# Estimates from a network trained on simulations

Formula & Space group & Method & Interband part of Im ε(ω) at a photon energy of 1 eV \\
\hline
In$_{3}$PtY$_{10}$ & No. 194 & ML-r2SCAN & 33 \\
AuBaInPt$_{2}$ & No. 129 & ML-r2SCAN & 29 \\
Ag$_{3}$CuMg$_{8}$Sn & No. 119 & ML-r2SCAN & 57 \\
In$_{2}$Mg$_{3}$Sc$_{4}$ & No. 164 & ML-r2SCAN & 36 \\
Ti4SiC2 & Cmcm & ML-r2SCAN & 25 \\
Al$_{3}$CuGa$_{2}$Y$_{3}$ & No. 189 & ML-r2SCAN & 28 \\
Ba4AgTa & Pc & ML-r2SCAN & 28 \\
AlCu$_{5}$Hf$_{4}$Ni$_{3}$Sc & No. 25 & ML-r2SCAN & 34 \\